Within ML-r²SCAN+U, with HSE06's ε∞, N2CoSn2O8 (space group C2/c) is found to have an ε(0) of 12.5. Within ML-HSE06, V_{Te} in TiLi2Te3 (space group Cc) (remark: further charges may be stable) is found to have an acceptor level (0/-) above E_v of 0.90 eV. Within ML-r2SCAN, Cu2Mg3Y (space group P63/mmc) is found to have a modulus of rigidity (G) of 26.4 GPa. Within ML-r²SCAN+rVV10, C12H8ScN4O2 (space group P21) is found to have a modulus of rigidity (G) of 7.3 GPa. amorphous Ti16.5Si15.2B2O66.3 was studied in ML-r²SCAN with HSE06's shift (remark: a learned potential made the glass; this method failed a lab check), where its predicted Tauc optical gap equals 4.49 eV. Within ML-r2SCAN, the (100) surface of Zn2PtHf (space group F-43m) is found to have an E_vac − E_F of 4.25 eV. TaGa2Sn2C2O10 (space group P-1) was studied in ML-HSE06, where its clamped-ion dielectric permittivity ε(∞) equals 3.93. Zr/Si site exchange in zirconium disilicide (space group P4/mmm) (charge: 0) was studied in ML-r2SCAN, where its site-exchange energy for two neighboring atoms equals 3.64 eV. Within ML-r2SCAN, KNbSi2O7 (space group P4bm) is found to have a modulus of rigidity (G) of 59 GPa. KGeNbO5 (space group P1) was studied in ML-HSE06, where its clamped-ion dielectric permittivity ε(∞) equals 3.44. UPdTe3 (space group R-3m) was studied in ML-r²SCAN+rVV10, where its ΔE_f equals -0.69 eV per atom. Within ML-r2SCAN, MgBa2N2 (space group I4/mmm) (temperature: 300) is found to have a direction-averaged phonon thermal conductivity of the isotopically pure crystal at 300 K from the Boltzmann transport equation with r2SCAN of 2.89 W m-1 K-1. C10H17NO6 (space group P21) was studied in ML-HSE06, where its predicted VBM–CBM gap equals 6.22 eV. Within ML-r²SCAN+U, BaSr3Mn2Cr2O12 (space group I222) is found to have a modulus of rigidity (G) of 94 GPa. The (121) surface of zirconium oxide (space group Pbca) (from the bulk band edges) was studied in ML-r2SCAN, where its ionisation energy equals 7.41 eV. amorphous Si91N9 at 2.413 g/cm³ was studied in ML-r²SCAN+rVV10 (remark: a learned potential made the glass), where its energy of formation equals 0.12 eV per atom. Within ML-HSE06, the (010) surface of V2Ti2BaAs2O15 (space group Cc) (from the bulk band edges) is found to have an ionisation energy of 9.29 eV. Within ML-HSE06, Ta9Pa3Fr4O32 (space group Pmmn) is found to have a predicted VBM–CBM gap of 4.03 eV. RhTi3 (space group I4/mmm) was studied in ML-r2SCAN, where its ΔE_f equals -0.44 eV per atom. Within ML-r2SCAN, the (150) surface of CoLuGe2 (space group Cmcm) is found to have an E_vac − E_F of 4.13 eV. Within an ML model of the study of a defect (r²SCAN, against HSE06's band edges, with one trapped carrier's self-interaction removed), Rh_{V} in calcium pyrovanadate (space group C2/c) (remark: further charges may be stable) is found to have an energy of formation of the defect with the Fermi energy at the gap centre, in the growth limit that favours it of 2.92 eV. the largely disordered CrMg/amorphous Al2O3 interface, with 7 O/nm² at the interface was studied in ML-r2SCAN (remark: a learned potential made the glass), where its unrelaxed W_ad equals 2.62 J/m2. ZnNiTe2 (space group Pmc21) was studied in ML-r²SCAN+rVV10 (remark: without LO-TO splitting), where its highest phonon wavenumber at q = 0 (without LO–TO splitting) equals 221 1/cm. Within ML-r²SCAN on a learned potential's paths, interstitial Pb diffusion in Y3Zr3Ge2Pb6 (space group P-4m2) (path: the easiest) is found to have a migration barrier of 0.28 eV. KAgScCl5 (space group Aea2) was studied in ML-r²SCAN+rVV10, where its electron effective mass equals 3.0 m_e. Within ML-r2SCAN, Ga3Mo4Lu2C3 (space group Cmcm) is found to have a bulk elastic modulus of 174 GPa. Within ML-r²SCAN+rVV10 with HSE06 band edges, Nb3Au(111) on an ilmenite-type CaSnO3(0001) substrate (remark: this method failed a lab check) is found to have a Schottky barrier height for electrons of -0.07 eV. Within ML-HSE06, RaAg2TiS4 (space group I222) is found to have a predicted VBM–CBM gap of 1.29 eV. Within ML-r²SCAN, quasi-harmonic to first order, PtHgCo2Fe10Zr (space group Pnma) is found to have a direction-averaged linear expansion coefficient α_L(300 K) computed with the r2SCAN functional of 11.2 ppm/K. InAl4Lu3Ra4Te16 (space group P4/nbm) was studied in ML-r²SCAN+rVV10, without spin-orbit coupling, averaged at 300 K, over all directions, where its ⟨m_h*⟩ equals 0.74 m_e. NaRbCsP (space group P-3m1) was studied in ML-r²SCAN+rVV10 (remark: without LO-TO splitting), where its highest phonon wavenumber at q = 0 (without LO–TO splitting) equals 201 1/cm. amorphous Si30.4Zr3.8O60.5N5.3 was studied in ML-r²SCAN+rVV10 (remark: a learned potential made the glass), where its modulus of elasticity in tension equals 78 GPa.